Estimated by a model fitted to DFT

Crystal	Functional	Remark	Interfacial work of separation [J/m²]
P63/mmc Mg(0001) on P4/mbm Nb3B2(100)	ML-predicted r²SCAN+rVV10	-	2.37
CrSi2-type TaGe2(10-10) on a cubic LaS(100) substrate	ML-predicted r²SCAN+rVV10	-	1.85
Ti(0001)/YSi(111)	ML-predicted r²SCAN+rVV10	this method has passed no lab check, and failed one on pairs that react	2.86
tetragonal Y2BiO2(001) on an orthorhombic Ag3Sn(100) substrate	ML-predicted r²SCAN+rVV10	-	2.1